Note: every value here is a machine-learned estimate of the named method's result; none was calculated or measured. Some random noise has been added.

ML-predicted HSE06 predicts the binding energy (drop in energy from two distant neutral defects to one neutral pair) for Na substituting for Mo as a nearest neighbour of Bi on the S sublattice in monolayer MoS2 to be 1.10 eV.
The neutral-pair binding energy (positive when the pair is more stable than its separate neutral parts) that ML-predicted HSE06 assigns to an interstitial Li atom adjacent to Ge on the Ga sublattice in InGaAs2 (P-4m2) is 0.11 eV.
According to ML-predicted HSE06, the pair binding energy for one vanadium atom in place of a host Si atom and a single Pd interstitial on neighbouring sites in Si (Fd-3m) (remark: all defects neutral) equals 1.3 eV.
The value we adopt for the ML-predicted HSE06 neutral-pair binding energy of the Al_i defect and Te on the Se sublattice side by side in WSe2 (P63/mmc) is 0.4 eV.
The ML-predicted r2SCAN prediction for the solute segregation energy (energy with the dopant at its preferred interface site less that with it in the semiconductor) of the B_Ge substitutional defect at the interface that Ge(111) forms with In (body-centred tetragonal) (remark: an idealized interface) is -0.2 eV.
The entry for one Ni atom in an interstitial position at the boundary between Si(110) and a film of HfOs (remark: an idealized interface) records the ML-predicted r2SCAN segregation energy (energy change on moving the dopant from inside the semiconductor to its most stable interface site) as -1.7 eV.
